Estimates, from a fitted model

# ML-estimated formation enthalpy [eV/atom]; ML-estimated microhardness [HV]
Nd2SeS2 is -2.41 299
rubidium tetrafluorobromate(III) is -1.68 62
F12K2OTi3 is -3.47 290
RbSeCu is -0.80 128
FeBrO is -1.25 330
TbDyO3 is -3.86 764
Ho2TeO6 is -2.86 647
BaH4Zn is -0.40 237